Predictions of a model fitted to DFT for possibly hypothetical materials (not first-principles results)

| crystal | space group | theory | mean interband ε2 from 800 to 2500 nm |
|---|---|---|---|
| Ni-Rh-Au compound NiRh5Au6 | C2/m, #12 | ML-r²SCAN | 66.1 |
| Ti-Nb-Mo compound TiNb3Mo4 | P4/mmm, #123 | ML-r²SCAN | 33.5 |
| V-Mn-Ni compound V6Mn5Ni | Immm, #71 | ML-r²SCAN | 31.8 |
| K-Rh-In compound KRh6In4 | P-6m2, #187 | ML-r²SCAN | 40.9 |
| Ca-Pt-Al compound Ca3Pt7Al2 | R-3m, #166 | ML-r²SCAN | 45.7 |
| Hf-Au-Zn-In compound HfAu4Zn2In | P4/mmm, #123 | ML-r²SCAN | 45.2 |
| Sr3AlCu6NiPd3 | P-4m2 | ML-r²SCAN | 34.4 |
| Y4Rh7Sb6 (yttrium rhodium antimonide) | Im-3m, #229 | ML-r²SCAN | 30.6 |
| ThNGa4 | Cmcm, #63 | ML-r²SCAN | 50.5 |
| NiPdP (nickel palladium phosphide) | F-43m, #216 | ML-r²SCAN | 11.6 |
| YNbGe (yttrium niobium germanide) | P4/nmm, #129 | ML-r²SCAN | 16.9 |
| Sr2PtP4Ga3 | P-4m2, #115 | ML-r²SCAN | 14.2 |
| Nd-Cu-Pb compound NdCuPb | P63mc, #186 | ML-r²SCAN | 18.2 |
| Sr3Ta9ZnMo3N13 | P21, #4 | ML-r²SCAN | 22.8 |
| Mg-Pt-Ir compound Mg5PtIr6 | Immm, #71 | ML-r²SCAN | 47.0 |
| SrAgZn2 | Pmn21 | ML-r²SCAN | 37.4 |